These calculated values have been blurred a little, so none is exact

At the approximate HSE06 level, Zr_i in the +4 charge state in TiO2 (rutile) (remark: In r2SCAN a form with the displaced host atom further from the guest, or the host further rearranged, lies up to 0.5 eV below the lowest compact form) shows a long-range migration barrier (along [0 0 1]) of 1.26 eV. According to approximate r2SCAN, Li_Cd with a neighbouring V_Cd in the -3 charge state in CdTe (zinc-blende) (remark: The guest and the vacancy have formal charges of one sign, so they may repel, and be kept together only by the definition) has a long-range migration barrier (in all three dimensions) of 0.77 eV. According to approximate HSE06, the Fe_Ga–V_Ga complex in the -3 charge state in zinc-blende GaAs (unpaired electrons: 5) has a migration enthalpy (in all three dimensions) of 2.22 eV.